Rough figures, taken from calculations and perturbed at random

approximate hybrid DFT (HSE06) predicts that a Sc-on-Hf substitution paired with a F-on-O substitution in HfZrO₄ (hafnium zirconate) (Pc) (an ordered alloy) has an E_b (isolated defects minus complex) for (F_O–Sc_Hf)⁻ from F_O⁰ + Sc_Hf⁻ of 0.08 eV. approximate hybrid DFT (HSE06) gives the N interstitial paired with Se on a lattice site in elemental silicon-I an E_b (isolated defects minus complex) for (Se_Si–Nᵢ)⁺ from Se_Si⁺ + Nᵢ⁰ of 1.72 eV. approximate hybrid DFT (HSE06) gives a N-on-O substitution paired with an Al-on-Zn substitution in zincite (zinc monoxide) an E_b (isolated defects minus complex) for (Al_Zn–N_O)⁺ from Al_Zn⁺ + N_O⁰ of 0.26 eV. approximate hybrid DFT (HSE06) predicts that an O-on-N substitution paired with an O-on-N substitution in h-boron nitride (P6₃/mmc) (remark: the host may rearrange around O_N–O_N(-2)) has an E_b (isolated defects minus complex) for (O_N–O_N)²⁻ from O_N⁻ + O_N⁻ of 2.65 eV.